Surrogate-model predictions

InSiS3 bilayer | ML-r2SCAN+rVV10 (remark: this method failed a lab check) | work of adhesion (W_ad) 0.24 J/m2
BaSc2ZnIn2Ge2 (space group #44) | ML-r2SCAN | formation energy -0.6 eV per atom
CdAlPSe (space group #160), N_Se center | ML-HSE06 (remark: further charges may be stable) | (1−/0) charge transition level above the VBM 0.2 eV
Ca4ZnIn3Fe3Si (space group #12), v_Fe[0] center, in the iron-rich limit | ML-r2SCAN | energy of formation 0.5 eV
BiNbO4 (010) (Pnna)/Pd3P2S8 (0001) (P-3m1) heterostructure | ML-r2SCAN+rVV10 with HSE06 band edges | barrier height for holes going from BiNbO4 to Pd3P2S8 1.1 eV
Ag5Hg5Se3S2(0001) slab (space group #166) | an ML model of the study of adsorption in HSE06+D4 (starting from r2SCAN's structures) | HSE06+D4 adsorption energy of oxygen 2.5 eV
Cu3Al (100) (Pmmn)/MgTiO3 (0001) (R-3) contact | ML-r2SCAN+rVV10 with HSE06 band edges (remark: this method failed a lab check) | n-type Schottky barrier 1.5 eV
SnSi3Te4 (space group #1) | ML-r2SCAN+rVV10 | formation energy 0.0 eV per atom
Ca4MgSi2N6 (space group #70), Li_Mg center | ML-HSE06 (remark: further charges may be stable) | (1−/0) charge transition level above the VBM 0.4 eV
melt-quenched amorphous Zn–Ti–W–O (24.7 at.% Zn, 12.6 at.% Ti, 3.2 at.% W and 59.5 at.% O) | ML-r2SCAN (remark: a learned potential made the glass) | ε_s 19
Y4Al3 (space group R-3) | ML-r2SCAN | formation energy -0.4 eV per atom
Sc2Pt3Sn2 (space group #55), Pt–Sn exchange defect, charge: 0 | ML-r2SCAN | site-exchange energy for two neighboring atoms 2.1 eV